Q: What does ML-r²SCAN give for Mg2NbN3 (space group Fddd)?
A: The average electron effective mass is 0.4 m0.